Machine-learning estimates, not calculations

α-CaF2 (111) covered by Cu3Au-type HfIr3 (100) by ML-estimated r2SCAN+rVV10 (remark: this method failed a lab check: work of separation) => W_sep 0.8 J/m²